Surrogate-model predictions

| crystal | functional | remark | work of separation [J/m²] |
|---|---|---|---|
| film of PrH2(110) on YPt3(110) | ML-predicted r2SCAN+rVV10 | - | 3.53 |
| film of RuB2(100) on RbDyS2(10-14) | ML-predicted r2SCAN+rVV10 | this method failed a lab check: work of separation | 1.49 |
| film of HfN(100) on BaSnF6(10-10) | ML-predicted r2SCAN+rVV10 | this method failed a lab check: work of separation | 2.26 |
| film of Pd13Te3(100) on Cu(100) | ML-predicted r2SCAN+rVV10 | - | 3.03 |
| film of CuAu(001) on Pt(111) | ML-predicted r2SCAN+rVV10 | - | 4.31 |
| R-3c Zr3O(0001) on I-42d CuAlSe2(103) | ML-predicted r2SCAN+rVV10 | this method failed a lab check: work of separation | 2.66 |
| Ca(001)/MgF2(101) | ML-predicted r2SCAN+rVV10 | this method failed a lab check: a work of adhesion's change between two substrates | 0.64 |
| film of TiB2(10-12) on MnSb(10-10) | ML-predicted r2SCAN+rVV10 | - | 2.32 |